Surrogate-model predictions

We ran surrogate HSE on the $\mathrm{Ti_{Hf}}$-$\mathrm{Nb_{Hf}}$ complex in monoclinic hafnium oxide (remark: shallow levels aren't counted) and found that its (0/-) acceptor level above the valence band is 4 eV.